Cu₂AlGe in Fmmm
functional: ML-DFT (r2SCAN)
ħω of the lowest plasmon: 16.6 eV

SrTaNbIr2 in I-4m2
functional: ML-DFT (r2SCAN)
ħω of the lowest plasmon: 13.8 eV

SrCuGe₂ in P4/nmm
functional: ML-DFT (r2SCAN)
ħω of the lowest plasmon: 13.7 eV

MgAuRu₂ in Fm-3m
functional: ML-DFT (r2SCAN)
ħω of the lowest plasmon: 13.7 eV

Ta₄MnRh in P4/mmm
functional: ML-DFT (r2SCAN)
ħω of the lowest plasmon: 21.6 eV

HoPd₂Zn in Pnma
functional: ML-DFT (r2SCAN)
ħω of the lowest plasmon: 11.3 eV

Ba₃Mg₇Ca₄ in C2/m
functional: ML-DFT (r2SCAN)
ħω of the lowest plasmon: 8.7 eV

Y₃Cu₄As₄O₂ in I4/mmm
functional: ML-DFT (r2SCAN)
ħω of the lowest plasmon: 11.7 eV

LuHf₃ZrTi₃Pt₄S₄ in Pmmn
functional: ML-DFT (r2SCAN)
ħω of the lowest plasmon: 17.8 eV

Ba₃V₂Cu₄ in C2/m
functional: ML-DFT (r2SCAN)
ħω of the lowest plasmon: 9.0 eV

CaInAl in P-62m
functional: ML-DFT (r2SCAN)
ħω of the lowest plasmon: 12.2 eV

Ba2PdZn6Al in R-3m
functional: ML-DFT (r2SCAN)
ħω of the lowest plasmon: 10.6 eV

Zr₄InC₂Sb in P-6m2
functional: ML-DFT (r2SCAN)
ħω of the lowest plasmon: 16.8 eV

SrY5Ni6 in Pnma
functional: ML-DFT (r2SCAN)
ħω of the lowest plasmon: 11.6 eV

ordered Ba₀.₅Ca₀.₅MgIn₂ in R-3m
functional: ML-DFT (r2SCAN)
ħω of the lowest plasmon: 10.4 eV

Fe₄CoRhAs₂ in P-4m2
functional: ML-DFT (r2SCAN)
ħω of the lowest plasmon: 19.4 eV

Nb₂Co₃Ni₃ in Pmmm
functional: ML-DFT (r2SCAN)
ħω of the lowest plasmon: 12.7 eV

HfCoIrIn in F-43m
functional: ML-DFT (r2SCAN)
ħω of the lowest plasmon: 14.6 eV

Hf₃RhPd₂Al₃ in P-62m
functional: ML-DFT (r2SCAN)
ħω of the lowest plasmon: 16.2 eV

InGa₂Ge₃ in P6/mmm
functional: ML-DFT (r2SCAN)
ħω of the lowest plasmon: 14.4 eV

Ti₂InRh in P4/mmm
functional: ML-DFT (r2SCAN)
ħω of the lowest plasmon: 12.9 eV

LaZrZn2PdPt2 in P-4m2
functional: ML-DFT (r2SCAN)
ħω of the lowest plasmon: 12.5 eV

Ba₂SrZn₃ in P4/mmm
functional: ML-DFT (r2SCAN)
ħω of the lowest plasmon: 8.7 eV

Pt₃VCo₂ in P4/mmm
functional: ML-DFT (r2SCAN)
ħω of the lowest plasmon: 19.7 eV

Zn₆Fe₅ in Immm
functional: ML-DFT (r2SCAN)
ħω of the lowest plasmon: 14.4 eV

Ni₄Ga₃ in P6/mmm
functional: ML-DFT (r2SCAN)
ħω of the lowest plasmon: 14.9 eV

LaYPdZn in Amm2
functional: ML-DFT (r2SCAN)
ħω of the lowest plasmon: 11.8 eV

Mg₂CoZn in P4/mmm
functional: ML-DFT (r2SCAN)
ħω of the lowest plasmon: 12.9 eV

YCu₄In₆ in I-42m
functional: ML-DFT (r2SCAN)
ħω of the lowest plasmon: 12.1 eV

CuGe₄Sn in Pmmm
functional: ML-DFT (r2SCAN)
ħω of the lowest plasmon: 15.9 eV

Ti₉Al₂Sb₉Ir₂Pd₁₁ in P3m1
functional: ML-DFT (r2SCAN)
ħω of the lowest plasmon: 16.2 eV

Pd₃Pt₄Zn in C2/m
functional: ML-DFT (r2SCAN)
ħω of the lowest plasmon: 23.7 eV